the Al0.125Ga0.875As0.125P0.875/In0.1875Al0.3125Ga0.5As heterojunction (substrate: Al0.375Ga0.625As0.75P0.25(110)) was studied in ML-HSE06 with spin–orbit coupling (remark: this method failed a lab check), where its Ec(In0.1875Al0.3125Ga0.5As) - Ec(Al0.125Ga0.875As0.125P0.875) equals -0.05 eV. Within ML-r²SCAN with HSE06 band edges, N substituting for S (NS) in Zn4SeS3 (space group P-43m) (remark: further charges may be stable) is found to have an acceptor ionization energy (0/-) of 0.24 eV. a-Al2O3 with a crystalline Zr3AlC4 overlayer was studied in ML-r2SCAN meta-GGA (remark: a learned potential made the glass), where its unrelaxed Wad equals 2.93 J/m^2. La3Al5S12 (space group Ia-3d) was studied in ML-r²SCAN+rVV10, where its mean κ_lat at 300 K with no phonon–isotope scattering (r2SCAN phonon BTE) equals 4.4 W/mK.